Estimates for ideal, clean interfaces

| crystal | method | remark | result |
|---|---|---|---|
| tetragonal Li2CN2(101) deposited on rhombohedral InSe(0001) | estimated r²SCAN+rVV10 | - | work per unit area to separate the interface into two free surfaces 0.3 J m-2 |
| orthorhombic RuSb2(010) deposited on cubic PbTe(110) | estimated r²SCAN+rVV10 | - | work per unit area to separate the interface into two free surfaces 0.7 J m-2 |
| cubic BN(110) deposited on rhombohedral LaAlO3(01-12) | estimated r²SCAN+rVV10 | - | work per unit area to separate the interface into two free surfaces 1.3 J m-2 |
| cubic Nb3Pt(111) deposited on TiSi2(001) (Fddd) | estimated r²SCAN+rVV10 | - | work per unit area to separate the interface into two free surfaces 4 J m-2 |
| orthorhombic YGe(010) deposited on cubic SrCl2(110) | estimated r²SCAN+rVV10 | this method failed a lab check: work of separation | work per unit area to separate the interface into two free surfaces 0.6 J m-2 |
| hexagonal Y5Ge3(10-10) deposited on cubic GaSb(110) | estimated r²SCAN+rVV10 | this method failed a lab check: work of separation | work per unit area to separate the interface into two free surfaces 1.9 J m-2 |
| La(111) on OsB2(110) (ruthenium diboride structure) | estimated r²SCAN+rVV10 | this method has passed no lab check, and failed one on pairs that react | reversible work per unit area to separate the interface into two free surfaces 3.3 J m-2 |
| Cmcm BaCu4S3(010) on I-42d AgGaS2(110) | estimated r²SCAN+rVV10 | - | work per unit area to separate the interface into two free surfaces 0.5 J m-2 |
| cubic SrF2(111) deposited on orthorhombic Ag2O3(110) | estimated r²SCAN+rVV10 | - | work per unit area to separate the interface into two free surfaces 0.7 J m-2 |
| P4/nmm TaMoN(001) on Fm-3m BaF2(111) | estimated r²SCAN+rVV10 | this method failed a lab check: work of separation | work per unit area to separate the interface into two free surfaces 0.9 J m-2 |
| TiO2(101) (I41/amd) deposited on orthorhombic CaNb2O4(010) | estimated r²SCAN+rVV10 | - | work per unit area to separate the interface into two free surfaces 1.4 J m-2 |
| orthorhombic CaAg(010) deposited on hexagonal Pd2Si(10-10) | estimated r²SCAN+rVV10 | - | work per unit area to separate the interface into two free surfaces 2.2 J m-2 |
| cubic TlCl(100) deposited on cubic RbF(100) | estimated r²SCAN+rVV10 | - | work per unit area to separate the interface into two free surfaces 0.3 J m-2 |
| hexagonal WSe2(0001) deposited on rhombohedral CuAlO2(11-20) | estimated r²SCAN+rVV10 | - | work per unit area to separate the interface into two free surfaces 0.4 J m-2 |
| cubic Pd(100) deposited on tetragonal SnO2(101) | estimated r²SCAN+rVV10 | this method failed a lab check: work of separation | work per unit area to separate the interface into two free surfaces 1.9 J m-2 |
| cubic Co(111) deposited on tetragonal RuO2(110) | estimated r²SCAN+rVV10 | - | work per unit area to separate the interface into two free surfaces 2.5 J m-2 |